Surrogate-model predictions

With surrogate r²SCAN+rVV10, we obtain for a hexagonal Mo<sub>2</sub>GaC(10-12)/monoclinic bismuth oxide (010) stack (remark: this method failed a lab check: work of separation) a W<sub>sep</sub> of 1.45 J m-2. With surrogate r²SCAN+rVV10, we obtain for an orthorhombic dicobalt silicide (001)/cubic silver(111) stack a W<sub>sep</sub> of 2.56 J m-2. Calculations on a tantalum nitride (10-10) (P-6m2)/orthorhombic thallium iodide (010) stack with surrogate r²SCAN+rVV10 (remark: this method failed a lab check: work of separation) yield a W<sub>sep</sub> of 0.42 J m-2. Calculations on a hexagonal Ta<sub>2</sub>AlC(0001)/hexagonal zinc oxide (10-10) stack with surrogate r²SCAN+rVV10 (remark: this method failed a lab check: work of separation) yield a W<sub>sep</sub> of 2.71 J m-2. Calculations on platinum(111) on a zirconium monosilicide (111) (FeB structure) substrate with surrogate r²SCAN+rVV10 (remark: this method has passed no lab check, and failed one on pairs that react) yield a W<sub>sep</sub> of 4.56 J m-2. With surrogate r²SCAN+rVV10, we obtain for a tetragonal molybdenum disilicide (101)/cubic cobalt disilicide (111) stack a W<sub>sep</sub> of 2.83 J m-2. With surrogate r²SCAN+rVV10, we obtain for a cubic lanthanum monosulfide (100)/rhombohedral strontium cyanamide (01-12) stack (remark: this method failed a lab check: work of separation) a W<sub>sep</sub> of 0.98 J m-2. With surrogate r²SCAN+rVV10, we obtain for a cubic scandium monoselenide (100)/hexagonal Zr<sub>2</sub>InN(0001) stack a W<sub>sep</sub> of 2.16 J m-2. Calculations on an orthorhombic Rb<sub>2</sub>P<sub>3</sub>(001)/tetragonal calcium peroxide (001) stack with surrogate r²SCAN+rVV10 yield a W<sub>sep</sub> of 0.39 J m-2. With surrogate r²SCAN+rVV10, we obtain for a hexagonal thallium(10-11)/rhombohedral Ge<sub>4</sub>As<sub>2</sub>Te<sub>7</sub>(0001) stack (remark: this method failed a lab check: work of separation) a W<sub>sep</sub> of 0.53 J m-2. With surrogate r²SCAN+rVV10, we obtain for I4/mmm NbGa3(101) on Fm-3m KBr(100) (remark: this method failed a lab check: work of separation) a W<sub>sep</sub> of 0.37 J m-2. With surrogate r²SCAN+rVV10, we obtain for a cubic thorium mononitride (100)/cubic NdCd(110) stack a W<sub>sep</sub> of 1.8 J m-2. With surrogate r²SCAN+rVV10, we obtain for an orthorhombic dinickel silicide (100)/cubic SrHg(110) stack a W<sub>sep</sub> of 2.32 J m-2. With surrogate r²SCAN+rVV10, we obtain for a cubic iridium(110)/hexagonal LaCu<sub>2</sub>(10-10) stack a W<sub>sep</sub> of 4.67 J m-2. With surrogate r²SCAN+rVV10, we obtain for Fm-3m Rb2TeCl6(100) on P43212 ZnP2(001) a W<sub>sep</sub> of 0.39 J m-2. With surrogate r²SCAN+rVV10, we obtain for P42/mnm Ti2N(210) on P-3m1 BaMg2Sb2(10-11) (remark: this method failed a lab check: work of separation) a W<sub>sep</sub> of 1.49 J m-2.